Estimated by a model fitted to DFT

crystal	method	remark	work of separation [J/m²]
Sr2NI(10-14)/Bi2MgO6(101) stack	ML-predicted r2SCAN+rVV10	-	2.2
MgB-ended MgB2(10−14)–Rh(001) interface	ML-predicted r2SCAN+rVV10	this method has passed no lab check, and failed one on pairs that react	4.1